Machine-learning estimates, not calculations

- GeO2, W(i)(0), rutile: ML-predicted r2SCAN migration barrier 1.88 eV